Machine-learning estimates, not calculations

P63/mmc MnBi(10-10) on Fm-3m Ag(110) / surrogate r²SCAN+rVV10 / interfacial work of separation: 1.42 J/m^2
P4132 Ta3Al2C(110) on Fd-3m Ge(110) / surrogate r²SCAN+rVV10 (remark: this method failed a lab check: work of separation) / interfacial work of separation: 3.08 J/m^2